Surrogate-model predictions

Br on Te's site next to Cu on Cd's site in zinc-blende CdTe was studied in surrogate HSE06, where its energy lowering upon pairing, Br_Te(+1) + Cu_Cd(-1) → Br_Te–Cu_Cd(0) equals 0.5 eV.
Within ML-HSE06, the Mn_i defect paired with the Al monovacancy at nearest-neighbour distance in alpha-Al2O3 (space group R-3c) is found to have a binding energy (positive if they attract) (v_Al(-3) + Mn_i(+2) → v_Al–Mn_i(-1)) of 4.19 eV.